Surrogate-model predictions

{"formula": "wurtzite ZnO", "sg": "P63mc", "case": "Sn_Zn substitution beside N on the O site", "xc": "estimated HSE06", "binding energy (positive if they attract) (Fermi level at the conduction band's bottom) [eV]": 1.59}
{"formula": "m-ZrO2", "case": "first-neighbour pair formed by substitutional I on the O site and substitutional Ga on the O site", "xc": "estimated HSE06", "remark": "shallow levels aren't counted", "transition level above valence band (-1/-2) [eV]": 4.9}
{"formula": "HfZrO4", "sg": "Pc", "case": "Ta on Zr's site next to Ti on Zr's site, an ordered alloy", "xc": "estimated HSE06", "remark": "shallow levels aren't counted", "(-2/-3) level measured from the valence band maximum [eV]": 5.36}
{"formula": "tetragonal SrTiO3", "case": "K on Ti's site next to Se on O's site", "xc": "estimated HSE06", "association energy for K_Ti(+1) + Se_O(+2) → K_Ti–Se_O(+3) [eV]": 1.44}
{"formula": "α-Al2O3", "sg": "R-3c", "case": "Zn_Al-F_i pair", "xc": "ML-estimated HSE06", "equilibrium binding energy at the valence band's top [eV]": 0.09}
{"formula": "SnO", "sg": "P4/nmm", "case": "Co in interstitial configuration with charge +1, tetragonal", "xc": "ML-estimated r2SCAN", "diffusion barrier [eV]": 0.76}
{"formula": "monoclinic HfO2", "case": "Mo_Hf-V_O pair", "xc": "ML-HSE06", "binding energy of the pair in charge state -3 [eV]": 1.81}
{"formula": "α-GaN", "case": "nearest-neighbor pair of a F interstitial and substitutional C on the N sublattice", "xc": "ML-HSE06", "remark": "shallow levels aren't counted", "+4/+2 level relative to the VBM [eV]": 0.36}
{"formula": "zinc-blende SiGe", "sg": "F-43m", "case": "N-on-Si substitution and one Be atom in an interstitial position side by side, an ordered alloy", "xc": "ML-estimated HSE06", "energy gain upon N_Si(0) + Be_i(0) → N_Si–Be_i(0) [eV]": 1.32}
{"formula": "4H-SiC", "case": "complex of Mg at a site normally held by Si and K occupying one C site at nearest-neighbour separation", "xc": "surrogate HSE06", "binding energy with pair and constituents neutral [eV]": 3.84}
{"formula": "zinc-blende GaAs", "sg": "F-43m", "case": "As_Ga-Sr_Ga pair", "xc": "ML-HSE06", "binding energy of the -1 complex [eV]": 0.28}
{"formula": "zinc-blende ZnTe", "case": "Lu_Zn-H_i complex", "xc": "ML-estimated HSE06", "remark": "shallow levels aren't counted", "energy of the +2/0 transition above the valence band top [eV]": 0.72}
{"formula": "rock-salt MgO", "case": "Ba on Mg's site next to Hf on Mg's site", "xc": "estimated HSE06", "remark": "shallow levels aren't counted", "thermodynamic charge transition level (+2/+1) from the valence band [eV]": 5.23}
{"formula": "BeO", "case": "Br interstitial, q = +1, wurtzite", "xc": "estimated r2SCAN", "activation energy for migration [eV]": 1.18}
{"formula": "WSe2", "case": "interstitial Ta atom [0], bulk 2H", "xc": "ML-predicted HSE06", "activation energy for migration [eV]": 1.77}
{"formula": "hexagonal La2O3", "sg": "P-3m1", "case": "C at a La site next to interstitial O", "xc": "estimated HSE06", "binding energy (positive if they attract) (Fermi level at mid-gap) [eV]": 1.36}
{"formula": "zircon (ZrSiO4)", "case": "Li at an interstitial site and a single Re atom replacing Si on neighbouring sites", "xc": "surrogate HSE06", "binding energy (positive if they attract) (between neutral defects) [eV]": 1.65}
{"formula": "h-BN", "case": "vanadium interstitial complexed with a B vacancy defect", "xc": "estimated HSE06", "remark": "shallow levels aren't counted", "(0/-1) thermodynamic transition level below the conduction band edge [eV]": 2.29}
{"formula": "diamond", "case": "tin atom occupying a carbon site paired with an iron interstitial", "xc": "ML-estimated HSE06", "binding energy for Sn_C(0) + Fe_i(-1) → Sn_C–Fe_i(-1) [eV]": 1.16}
{"formula": "β-Ga2O3", "case": "Cl_i-Li_i pair", "xc": "estimated HSE06", "remark": "shallow levels aren't counted", "transition level above valence band (+2/+1) [eV]": 2.4}
{"formula": "GeO2", "sg": "P42/mnm", "case": "diffusing Br interstitials in charge state -1, rutile", "xc": "ML-estimated HSE06", "rate-limiting migration barrier [eV]": 0.39}
{"formula": "BAs", "case": "mobile interstitial I [-1], zinc-blende", "xc": "surrogate HSE06", "activation energy for migration [eV]": 1.55}
{"formula": "alpha-quartz SiO2", "case": "S replacing an O atom next to Se in place of one O atom", "xc": "ML-HSE06", "binding energy of the complex formed via S_O(0) + Se_O(+1) → S_O–Se_O(+1) [eV]": 0.73}
{"formula": "cubic Y2O3", "sg": "Ia-3", "case": "O vacancy beside substitutional Sc on the Y sublattice", "xc": "ML-HSE06", "pair binding energy for a Fermi level at mid-gap [eV]": 0.48}